Surrogate-model predictions for materials that may not exist (not first-principles results):

Crystal	Space group	Case	Method	Remark	Result
ZnIn₂Se₂S₂	P1, #1	nitrogen incorporated on the sulfur sublattice (N_S)	ML-r2SCAN+rVV10 with HSE06 band edges	further charges may be stable	acceptor ionization energy (0/1−) 1.1 eV
V₃Pd/O-terminated diamond(111)	-	-	ML-r2SCAN with HSE06 band edges	this method failed a lab check	n-type Schottky barrier height 2.9 eV
Hf	P6₃/mmc, #194	isolated Nb solute atom	ML-DFT-r2SCAN	-	solution energy relative to the elemental solute 0.6 eV
C2H3CuN4	P21/c	-	ML-r2SCAN+rVV10	-	G 12 GPa
CuZn(110)/PtSe₂ monolayer junction	-	-	ML-r2SCAN+rVV10 with HSE06 band edges	this method failed a lab check	n-type Schottky barrier height 0.9 eV
BaPd2Al	P63/mmc	(0001) surface	ML-DFT-r2SCAN	-	γ_surf 0.7 J/m^2
La4CoBr5	C2/m	-	ML-r2SCAN+rVV10	-	formation energy from the elements -1.6 eV per atom
K₇Mg₇Mn₈NbCl₄₈	C2/c, #15	-	ML-r2SCAN+U+rVV10	-	valence-band hole effective mass 14 mₑ
ZrO₂(−111) (baddeleyite structure)/Sn(100) interface	-	-	ML-r2SCAN+rVV10	this method failed a lab check	interface separation energy 0.6 J/m^2
FrRb₅F₆	C2/m, #12	-	ML-r2SCAN+rVV10	-	bulk modulus B0 30 GPa
LaC	P-6m2, #187	neutral lanthanum vacancy (V_La), La-rich	ML-DFT-r2SCAN	-	defect formation energy 2.2 eV
Au₃Cu/InAs(110)	-	-	ML-r2SCAN with HSE06 band edges	this method failed a lab check	n-type Schottky barrier height -0.3 eV
Ru3Pd4V	P4/mmm	-	ML-DFT-r2SCAN	-	G 106 GPa
Sr₂YGaTe₅	Cmc2₁, #36	iron incorporated on the gallium sublattice (Fe_Ga)	ML-r2SCAN+rVV10 with HSE06 band edges	further charges may be stable	acceptor ionization energy (0/1−) 0.7 eV
Sc2SiSe5	P21/c	-	ML-r2SCAN+rVV10	-	formation energy from the elements -1.4 eV per atom
Ba₃Tm₅Ge₂Te₁₄	I4/mmm, #139	-	ML-r2SCAN+rVV10	-	Drude plasma frequency 2.3 eV
La5Si3 on GaAs(001)	-	-	ML-DFT-r2SCAN	-	γ_int -1.5 J/m^2
P-3m1 TiS₂(0001)/I-4 Hg₂GeSe₄(001) heterojunction	-	-	ML-r2SCAN+rVV10 with HSE06 band edges	-	VBO (film relative to the substrate) 0.0 eV
Sr₂Cu₂Co(011) slab	Immm, #71	-	ML-DFT-r2SCAN	-	γ_surf 0.6 J/m^2
Sm3Zn4GaAs4Se4	Pmn21	-	ML-r2SCAN+rVV10	-	bulk modulus B0 71 GPa
4H-SiC covered by amorphous Sc₀.₈Ta₀.₂O₁.₇	-	-	ML-r2SCAN with hybrid band edges	a learned potential made the glass; this method failed a lab check	electron tunneling barrier 0.5 eV
AgNiSe₂	R-3m, #166	-	ML-DFT-r2SCAN	-	bulk modulus B0 81 GPa
KIn₃Se₄	P1, #1	-	ML-r2SCANh	without LO-TO splitting	highest optical phonon frequency at Γ 245 cm^-1
Zn₅Al₂O₂(001) slab	Imma, #74	-	ML-DFT-r2SCAN	-	electron work function 4.4 eV